A fitted model's guesses for possibly hypothetical materials (not simulated directly)

We ran an ML model of a dielectric-dependent hybrid+SOC on the β-(Al0.375Ga0.625)2O3–β-(Al0.625Ga0.375)2O3 heterointerface, coherently strained to (001)-oriented β-Al0.5In0.25Ga1.25O3 (remark: this method failed a lab check) and found that its electron barrier from β-Al0.75Ga1.25O3 into β-Al1.25Ga0.75O3 is 0.46 eV.
We ran an ML model of a dielectric-dependent hybrid+SOC on the La0.5Y0.5Al0.5In0.5O3–PbZrO3 heterointerface, coherently strained to (001)-oriented SrZr0.75Sn0.25O3 (remark: this method failed a lab check) and found that its electron barrier from La0.5Y0.5Al0.5In0.5O3 into PbZrO3 is -1.51 eV.
We ran an ML model of a dielectric-dependent hybrid+SOC on the PbSnO3–PbTiO3 heterointerface, coherently strained to (001)-oriented LaAl0.75Ga0.25O3 (remark: this method failed a lab check) and found that its electron barrier from PbSnO3 into PbTiO3 is -0.29 eV.
When the β-AlIn0.5Ga0.5O3–β-AlGaO3 heterointerface, coherently strained to (−201)-oriented β-Al1.5In0.5O3 is calculated with an ML model of a dielectric-dependent hybrid+SOC (remark: this method failed a lab check), the electron barrier from β-AlIn0.5Ga0.5O3 into β-AlGaO3 is 0.50 eV.
When KNbO3/SrHf0.25Sn0.75O3 on NdScO3(001) is calculated with an ML model of a dielectric-dependent hybrid+SOC (remark: this method failed a lab check), the electron barrier from KNbO3 into SrHf0.25Sn0.75O3 is 1.89 eV.
When the β-Al0.5In0.25Ga1.25O3–β-AlIn0.5Ga0.5O3 heterointerface, coherently strained to (−201)-oriented β-Ga2O3 is calculated with an ML model of a dielectric-dependent hybrid+SOC (remark: this method failed a lab check), the electron barrier from β-Al0.5In0.25Ga1.25O3 into β-AlIn0.5Ga0.5O3 is 0.03 eV.
We ran an ML model of a dielectric-dependent hybrid+SOC on the β-(Al0.25Ga0.75)2O3–β-Al0.75In0.25GaO3 heterointerface, coherently strained to (−201)-oriented β-Al0.75Ga1.25O3 (remark: this method failed a lab check) and found that its electron barrier from β-Al0.5Ga1.5O3 into β-Al0.75In0.25GaO3 is 0.14 eV.
When β-In0.5Ga1.5O3/β-Al1.25Ga0.75O3 on β-Al0.75Ga1.25O3(−201) is calculated with an ML model of a dielectric-dependent hybrid+SOC (remark: this method failed a lab check), the electron barrier from β-In0.5Ga1.5O3 into β-Al1.25Ga0.75O3 is 1.34 eV.
When the Sr0.5Pb0.5Ti0.25Ge0.75O3–PbTi0.75Ge0.25O3 heterointerface, coherently strained to (001)-oriented LaAl0.25Sc0.75O3 is calculated with an ML model of a dielectric-dependent hybrid+SOC (remark: this method failed a lab check), the electron barrier from Sr0.5Pb0.5Ti0.25Ge0.75O3 into PbTi0.75Ge0.25O3 is -0.28 eV.
When the NaSbO3–Ba0.5Sr0.5TiO3 heterointerface, coherently strained to (001)-oriented KSbO3 is calculated with an ML model of a dielectric-dependent hybrid+SOC (remark: this method failed a lab check), the electron barrier from NaSbO3 into Ba0.5Sr0.5TiO3 is 1.08 eV.
When the β-AlIn0.25Ga0.75O3–β-Al1.25In0.25Ga0.5O3 heterointerface, coherently strained to (−201)-oriented β-Ga2O3 is calculated with an ML model of a dielectric-dependent hybrid+SOC (remark: this method failed a lab check), the electron barrier from β-AlIn0.25Ga0.75O3 into β-Al1.25In0.25Ga0.5O3 is 0.14 eV.
We ran an ML model of a dielectric-dependent hybrid+SOC on the β-(In0.125Ga0.875)2O3–β-Al1.25In0.25Ga0.5O3 heterointerface, coherently strained to (−201)-oriented β-Al0.5In0.25Ga1.25O3 (remark: this method failed a lab check) and found that its electron barrier from β-In0.25Ga1.75O3 into β-Al1.25In0.25Ga0.5O3 is 0.77 eV.